cubic Cr7Mo (space group Im-3m) by ML-DFT (r2SCAN) -> vibrational free energy (1000 K) -295 meV/atom
monoclinic SrSn3S6 (space group P21/m) by ML-r²SCAN+rVV10 -> vibrational free energy (1000 K) -392 meV/atom
monoclinic LiAc2OsO6 (space group P21/c) by ML-DFT (r2SCAN) -> vibrational free energy (1000 K) -265 meV/atom
orthorhombic Rb2UCl5 (space group Pnma) by ML-r²SCAN+U -> vibrational free energy (1000 K) -492 meV/atom
monoclinic Ga2MoO6 (space group C2) by ML-DFT (r2SCAN) -> vibrational free energy (1000 K) -217 meV/atom
triclinic C17H13NO5 (space group P-1) by ML-r²SCAN+rVV10 -> vibrational free energy (1000 K) 44 meV/atom
PdSnS3 (space group P3) by ML-r²SCAN+rVV10 -> vibrational free energy (1000 K) -361 meV/atom
orthorhombic Zr5Mn4Fe3Co10 (space group Cmmm) by ML-DFT (r2SCAN) -> vibrational free energy (1000 K) -343 meV/atom